Surrogate-model predictions

sapphire (Al₂O₃), nearest-neighbor Zr_Al–Na_Al pair; estimated HSE06; binding energy of the complex (isolated defects minus complex) for neutral pair from neutral constituents: 5.86 eV
4H-SiC (P63mc), Sn on Si's site next to vanadium (V, which isn't a vacancy) on Si's site; ML-predicted HSE06; binding energy of the complex (isolated defects minus complex) for Fermi level at the conduction band minimum: 0.02 eV